Surrogate-model predictions

Compound; Method; Remark; Ideal work of separation (W_sep) [J/m²]
Ti2Se(100) [Pnnm]/Fe3Al(111) [Fm-3m] interface; ML-r²SCAN+rVV10; -; 3.46
FePt(100) [P4/mmm]/Tl2PtCl6(100) [Fm-3m] interface; ML-r²SCAN+rVV10; this method failed a lab check: work of separation; 0.81
Mo5Ge3(110) [I4/mcm]/V3Sn(110) [Pm-3n] interface; ML-r²SCAN+rVV10; -; 5.29
PtGe(001) [Pnma]/Pd2B(101) [Pnnm] interface; ML-r²SCAN+rVV10; -; 2.27